Surrogate-model predictions

Task: estimate the surrogate r2SCAN+rVV10 result for lanthanum(001)/ditungsten carbide (111) (remark: this method has passed no lab check, and failed one on pairs that react).
Answer: work of separation 3.1 J/m²